# Approximate values from a learned model for possibly hypothetical materials

| Formula | Space group | Theory | Remark | Highest Γ-point phonon frequency [cm^-1] |
|---|---|---|---|---|
| Sr4MgFe2O6Te2 | P-42m | ML-DFT-r2SCAN | without LO-TO splitting | 633 |
| Al6S7 | P21/m | ML-r2SCAN+rVV10 | without LO-TO splitting | 504 |
| Bi2O5Ti | Pmmm | ML-DFT-r2SCAN | without LO-TO splitting | 800 |
| GaAl4As5 | Imm2 | ML-HSEsol | without LO-TO splitting | 387 |